* Sc4HfCo5 (C2/m): ML-r2SCAN electrical resistivity at 300 K 10.8 micro-ohm cm
* niobium in iridium at 450 K: ML-r2SCAN intergranular segregation free energy -0.36 eV